These calculated values have been blurred a little, so none is exact

Task: estimate the approximate HSE06 hybrid DFT result for La on Hf's site next to Sc on Hf's site in HfO2 (Pca21) (remark: the host may rearrange around La_Hf–Sc_Hf(+1); the host may rearrange around La_Hf(+1)).
Answer: complex binding energy (La_{Hf}• + Sc_{Hf}× -> (La_{Hf}-Sc_{Hf})•, > 0 is attractive) 1 eV